Machine-learning estimates, not calculations

1. R-3m RbHoO2(10-14) on Pbcn AlTaO4(010): estimated r2SCAN+rVV10 work of separation 1.2 J/m^2